| formula | space group | method | remark | result |
|---|---|---|---|---|
| Zn0.25Cd0.75Se/InP on GaAs(001) | - | ML-HSE06+SOC | this method failed a lab check | CBM of InP relative to Zn0.25Cd0.75Se 0.30 eV |
| CuMgPt2O6 | Cmmm | ML-HSE06 | - | predicted Eg 2.47 eV |
| BeZn14MoW11O51 | P1 | ML-r2SCAN | - | elastic shear modulus 43.7 GPa |
| La10Eu3Ge4IrC8 | No. 59 | ML-r²SCAN+rVV10 | - | plasma frequency ωp 1.30 eV |
| LiBaAlO3 | No. 14 | ML-r2SCAN | - | elastic shear modulus 43.2 GPa |
| Cs2BaCdP2 | No. 5 | ML-r2SCAN | - | predicted Eg 1.06 eV |
| melt-quenched amorphous silicon yttrium oxynitride (Y/(Si+Y) = 0.18, N/(N+O) = 0.18) | - | an ML model of a learned potential | - | volumetric mass density 2.93 g/cm³ |
| melt-quenched amorphous La0.73Hf0.17B0.1O1.59 | - | ML-r2SCAN | a learned potential made the glass | static relative permittivity εr 23.8 |
| NbGe2 on BP(110) | - | ML-r2SCAN | - | interface energy 1.89 J/m² |
| NaH2Cl | No. 166 | ML-r²SCAN+rVV10 | - | hole mass 2.87 mₑ |
| Er2RuO5 | No. 62 | ML-r2SCAN | - | elastic shear modulus 85 GPa |
| Cu(001)/C49-structured TiSi2(001) interface | - | ML-r²SCAN+rVV10 | this method failed a lab check | work of separation 3.20 J/m² |